Crystal & Symmetry & System & Method & Remark & Result \\
\hline
trigonal MgNiMnF$_{6}$ & P$\bar{3}$1c & - & ML-r²SCAN+U and HSE06 & - & static dielectric constant ε$_{0}$ 6.11 \\
orthorhombic Cs2PdI2Br2 & Pmm2, #25 & - & ML-r²SCAN+rVV10 & - & predicted bandgap energy 1.25 eV \\
monoclinic CdIn$_{3}$AsSe$_{4}$ & P2$_{1}$ & - & ML-r²SCAN+rVV10 & - & electron band mass 0.123 m0 \\
AlP(110) with a Sb$_{2}$AsS$_{2}$(20$\bar{1}$) overlayer & - & - & ML-r²SCAN+rVV10 with HSE06 band edges & - & VBO (Sb$_{2}$AsS$_{2}$ − AlP) 1.44 eV \\
tetragonal GaSiTe$_{4}$ & I$\bar{4}$ & (100)-oriented surface & ML-r²SCAN+rVV10 & - & WF 5.01 eV \\
TaN(11$\bar{2}$0) [P$\bar{6}$2m]/DyCl$_{3}$(001) stack & - & - & ML-r²SCAN+rVV10 with HSE06 band edges & this method failed a lab check; 4f levels left out & n-SBH 2.14 eV \\
orthorhombic AgAl$_{3}$Sb$_{2}$Te$_{2}$ & Pmc2$_{1}$ & (010)-oriented surface & ML-DFT-r2SCAN & - & ionisation energy 4.99 eV \\
SbAuTe2 & P2/m & (001) surface & ML-r²SCAN+rVV10 & - & surface formation energy 0.30 J/m^2 \\
Ga4P3As & P-43m & Ga vacancy, in the growth that favours it most & ML-r²SCAN+rVV10 with HSE06 band edges & further charges may be stable & formation energy ΔE$_{f}$ with the Fermi level at the center of the bandgap 2.86 eV \\
monoclinic indium tantalate (InTaO$_{4}$) & P2/c & - & ML-DFT-r2SCAN & - & static dielectric constant ε$_{0}$ 16.9 \\
rhombohedral InThOI & R3m & - & ML-DFT-r2SCAN & - & free-carrier plasma frequency 2.34 eV \\
Ba3Zn3Ga2 & Cmcm & - & ML-DFT-r2SCAN & - & enthalpy of formation -0.31 eV per atom \\
I4/mcm Ba3TiS5(001) on Pnnm FeP2(101) & - & - & ML-r²SCAN+rVV10 with HSE06 band edges & - & VBO (Ba$_{3}$TiS$_{5}$ − FeP$_{2}$) -0.24 eV \\
cubic La$_{3}$Rh$_{4}$Au$_{4}$ & I$\bar{4}$3m & - & ML-DFT-r2SCAN & - & free-carrier plasma frequency 2.27 eV \\
LiBiTiO4 & Pc & at 300 K & ML-DFT-r2SCAN & - & lattice thermal conductivity without isotope scattering 2.23 W/m-K \\
tetragonal AgInSnTe$_{4}$ & I$\bar{4}$ & - & ML-HSE06+D3 & - & predicted bandgap energy 1.26 eV \\
triclinic LiIn$_{2}$GaTe$_{3}$Se$_{2}$ & P1 & - & ML-r²SCAN+rVV10 & - & bulk elastic modulus 28.3 GPa \\
AgInS$_{2}$(101) with a SrS(100) overlayer & - & - & ML-r²SCAN+rVV10 with HSE06 band edges & - & VBO (SrS − AgInS$_{2}$) -0.40 eV \\
orthorhombic Rb$_{2}$Ni$_{3}$S$_{4}$ & Fmmm & neutral $\mathrm{V_{S}}$, S-rich & ML-DFT-r2SCAN & - & defect formation energy 2.61 eV \\
orthorhombic Cr$_{2}$FeIr$_{6}$ & Fmmm & (031)-oriented surface & an ML model of the study of adsorption in HSE06 (starting from r²SCAN's structures) & - & HSE06 adsorption energy of H -0.80 eV \\
rhombohedral Cs$_{4}$Mg$_{3}$CdF$_{12}$ & R$\bar{3}$m & - & ML-DFT-r2SCAN & without LO-TO splitting & highest-frequency Γ mode without LO–TO splitting 516 cm⁻¹ \\
a-SrO-MgO-TeO$_{2}$-TiO$_{2}$ (molar ratio 49:26:15:10) & - & - & an ML model of a learned potential & - & density 4.21 g/cm^3 \\
rhombohedral Y$_{4}$SiC$_{2}$ & R$\bar{3}$m & (01$\bar{1}$8)-oriented surface & ML-DFT-r2SCAN & - & WF 2.89 eV \\
Rb2KMn2Cl7 & P1 & - & ML-r²SCAN+rVV10 & - & electron band mass 2.40 m0 \\
cubic Ca$_{8}$V$_{16}$PtAu$_{7}$ & P$\bar{4}$3m & - & ML-DFT-r2SCAN & - & free-carrier plasma frequency 1.52 eV \\
monoclinic MnCr$_{2}$GaFe$_{2}$B$_{17}$ & C2 & (20$\bar{1}$)-oriented surface & ML-DFT-r2SCAN & - & WF 4.91 eV \\
ZrPt3 on GaN(0001) & - & - & ML-r²SCAN with HSE06 band edges & this method failed a lab check & n-SBH 1.32 eV \\
triclinic holmium titanate (Ho$_{2}$Ti$_{2}$O$_{7}$) & P$\bar{1}$ & - & ML-DFT-r2SCAN & - & electron band mass 12.4 m0 \\
trigonal La$_{2}$MgCu$_{3}$ & P$\bar{3}$m1 & - & ML-DFT-r2SCAN & - & enthalpy of formation -0.11 eV per atom \\
triclinic Cs$_{2}$Cr$_{8}$Ni$_{2}$HgPb$_{7}$O$_{36}$ & P$\bar{1}$ & - & ML-DFT-HSE06 & - & predicted bandgap energy 2.82 eV \\
cubic SrZn$_{2}$MoN$_{4}$ & P2$_{1}$3 & - & ML-DFT-r2SCAN & - & hole effective mass 2.31 m0 \\
monoclinic TiBiSb$_{3}$S$_{8}$ & C2/m & - & ML-r²SCAN+rVV10 & - & enthalpy of formation -0.59 eV per atom \\